These calculated values have been blurred a little, so none is exact

monoclinic hafnium oxide [P2_1/c, #14], (W_Hf + Ca_Hf) complex by approximate DFT-HSE06 (remark: the host may rearrange around Ca_Hf–W_Hf(+2); the host may rearrange around Ca_Hf(0)) → pair binding energy (Ca_Hf (q = 0) + W_Hf (q = +2) -> (Ca_Hf–W_Hf) (q = +2), energy cost of separating the pair) -0.13 eV